Predictions of a model fitted to DFT for materials that may not exist:

[ML-r2SCAN+rVV10] Si-Ba-O-N glass (cation ratio Si:Ba = 63:37, N/(N+O) = 0.4) (remark: a learned potential made the glass): Young's modulus = 75 GPa
[ML-r2SCAN meta-GGA] BaLiBe7Zn4Cu9 in P-1: bulk modulus = 91 GPa
[ML-r2SCAN+rVV10 with HSE06 band edges] ZrSiTe/1L BiOI junction (remark: this method failed a lab check): electron barrier = 0.10 eV
[ML-r2SCAN meta-GGA] Y3GaO6 in Cmc21: mean lattice thermal conductivity with one isotope of each element at 300 K by the Boltzmann equation in r2SCAN = 5.7 W/(m K)
[ML-r2SCAN meta-GGA] Fe in P63/mmc, dilute Rh solute: heat of solution from its element = -0.22 eV
[ML-r2SCAN meta-GGA] RbBa₂Nb₃O₁₀ in P4/mmm: electron effective mass = 0.44 electron masses
[ML-r2SCAN+rVV10] IrAs₃(110)/ZrSiO₄(100) junction (remark: this method failed a lab check): work of separation = 0.87 J/m²
[ML-r2SCAN+rVV10] Cs₂RbNaI₄ in P2/m: electron effective mass = 0.36 electron masses
[ML-r2SCAN+rVV10 with HSE06 band edges] SrCO₃(100)/SrMnO₃(100) heterostructure: valence offset (film less substrate) = -0.43 eV
[ML-r2SCAN+rVV10] Na(110) on Ti-terminated Ti₃AlC₂(0001) (remark: this method failed a lab check): work of separation = 1.39 J/m²
[an ML model of a dielectric-dependent hybrid + spin-orbit coupling] junction between KTaO₃ and BaZr₀.₂₅Ti₀.₇₅O₃, (001) orientation, at the in-plane lattice constant of K₀.₅Na₀.₅NbO₃ (remark: this method failed a lab check): hole barrier from the first layer into the second = -0.20 eV
[ML-r2SCAN with HSE06's shift] Ge–Te–Se glass (51 at.% Ge, 18 at.% Te and 31 at.% Se) (remark: a learned potential made the glass; this method failed a lab check): estimated Tauc gap = 0.57 eV
[ML-r2SCAN meta-GGA] Ta₂Ir₃Zn in P4/mmm: plasma frequency = 6.40 eV
[ML-r2SCAN meta-GGA] lutetium niobate (LuNbO₄) in Pbcn: electron effective mass = 3.2 electron masses
[ML-r2SCAN+rVV10] amorphous Ge38Si15Sb13Te34 (remark: a learned potential made the glass): formation energy = 0.10 eV/atom
[ML-r2SCAN with HSE06 band edges] BaTiSiO5 in C2/c, In on Ti's site (remark: further charges may be stable): transition level above valence band (+1/0) = 0.66 eV
[ML-r2SCAN+rVV10] ZrC(100)/1L WSe₂ junction: unrelaxed work of separation = 0.49 J/m²
[ML-HSEsol] In₂CrZr₂S₆ in C2/m: static dielectric constant = 35.1
[ML-r2SCAN+rVV10] amorphous Al81Ga19 oxide (remark: a learned potential made the glass): formation energy = -2.98 eV/atom
[ML-r2SCAN+rVV10] K₂Pt(111)/Cu(110) junction, fit 3 (remark: this method failed a lab check): work of separation = 1.37 J/m²
[ML-r2SCAN+rVV10] MgF₂(100)/Cu(110) junction, fit 2 (remark: this method failed a lab check): work of separation = 0.58 J/m²
[ML-r2SCAN meta-GGA] La₈Ge₁₀Si₈O₁₃ in P3̄m1: electronic permittivity = 8.5
[ML-r2SCAN meta-GGA] Mg2BiS in R-3m, Bi and S on each other's sites, charge: 0: energy to exchange two nearby atoms = 1.17 eV
[ML-r2SCAN+D3] amorphous Sb18Ge20S62 (remark: a learned potential made the glass): formation energy = -0.25 eV/atom